Estimates for ideal, clean interfaces

Within ML-r²SCAN+rVV10, Ti2GaN (0001)/CoPt (101) is found to have a work of separation per unit area of 5.39 J/m2.
FeB (110)/TiC (100) was studied in ML-r²SCAN+rVV10, where its work of separation per unit area equals 3.15 J/m2.
Within ML-r²SCAN+rVV10, ScSi (010)/ZrGeTe4 (010) (remark: this method failed a lab check: work of separation) is found to have a work of separation per unit area of 1.04 J/m2.
Ta (110)/LaPb3 (111) was studied in ML-r²SCAN+rVV10, where its work of separation per unit area equals 2.53 J/m2.
Within ML-r²SCAN+rVV10, TiAl (101)/VIr3 (110) is found to have a work of separation per unit area of 5.09 J/m2.
R-3m Pt3Te4(0001) on P63/mmc Re(10-11) was studied in ML-r²SCAN+rVV10, where its work of separation per unit area equals 2.26 J/m2.
Within ML-r²SCAN+rVV10, LaTe (100)/SnS2 (0001) (remark: this method failed a lab check: work of separation) is found to have a work of separation per unit area of 1.6 J/m2.
Within ML-r²SCAN+rVV10, the MoO2 (100) (tugarinovite type)–Nb (110) interface (remark: this method has passed no lab check, and failed one on pairs that react) is found to have an interface separation energy of 3.15 J/m2.